| compound | space group | functional | T_vis of a 10 nm film [%] |
|---|---|---|---|
| Pd2AuCd8 | P4/nmm | ML-DFT (r2SCAN) | 29.8 |
| BaZn2Al5 | I4/mmm | ML-DFT (r2SCAN) | 11.9 |
| Y4Pt5Zn | R-3 | ML-DFT (r2SCAN) | 28.8 |
| CsSr12Mg9Sb3Pb12 | P4/mmm | ML-DFT (r2SCAN) | 22.2 |
| LaScAl2Ga2 | P-3m1 | ML-DFT (r2SCAN) | 22.9 |
| CrRh9Si2 | P4/mmm | ML-DFT (r2SCAN) | 11.9 |
| Pd2SbTe2 | P4/nmm | ML-DFT (r2SCAN) | 23.8 |
| La2Au6B | R-3m | ML-DFT (r2SCAN) | 33.1 |
| BaMoNiP2 | I-4m2 | ML-DFT (r2SCAN) | 31.8 |
| SmMo6Te8 | R-3 | ML-DFT (r2SCAN) | 25.7 |
| BaSr16Zn3Si2N6 | C2/m | ML-DFT (r2SCAN) | 49.9 |
| Y4Mg6ZnC2S3 | P-31m | ML-DFT (r2SCAN) | 40.4 |
| Rh3P2 | P-4m2 | ML-DFT (r2SCAN) | 20.8 |
| ScRuRhPt | I-4m2 | ML-DFT (r2SCAN) | 16.1 |
| Sr7Ga5Ni7 | P63/mmc | ML-DFT (r2SCAN) | 32.9 |
| YCu9Ag2 | R-3m | ML-DFT (r2SCAN) | 31.3 |